Estimates, from a fitted model

Columns: ML-estimated thermal expansion coefficient [10⁻⁶/K]; ML-estimated formation enthalpy [eV atom⁻¹]; ML-estimated atomic volume Ω [Å³ per atom]; ML-estimated melting point T_m [K]
MgIr2N = 8.1 -0.18 12.25 1747
SrLiAl$_{0.98}$Mo$_{0.02}$F$_6$ = 15.6 -3.83 12.81 1154
NaAg$_5$Te$_3$ = 26.8 -0.28 24.4 1040
Cd2Ir2O7 = 5.7 -1.05 11.78 1471
Al$_{0.8288}$O$_{0.2072}$Ni$_{0.916}$Pt$_{0.046}$ = 12.8 -0.85 11.69 1628
TbSClO4 = 13.2 -2.49 16.34 1203
YBi$_3$Cu$_4$O$_{10}$ = 11.3 -1.45 12.93 1343
B0.75Ga0.25N = 3.8 -1.08 7.79 1678
LiZr$_2$AlO$_6$ = 8.4 -3.49 10.87 2062
BaCuAsHO5 = 11.0 -1.81 13.12 1219
FeCu$_3$PbWS$_8$ = 11.6 -0.49 21.1 1000
BeMgAs$_4$Si$_2$ = 5.1 -0.30 21.0 1445
CeNi3I2O8 = 12.9 -1.52 12.92 1458
ordered Hf$_{0.75}$Ti$_{0.25}$O$_2$ = 7.0 -3.65 11.31 2336
Sb$_7$Si = 14.1 -0.01 29.2 699
Rb2RuO4 = 28.4 -1.47 19.83 1008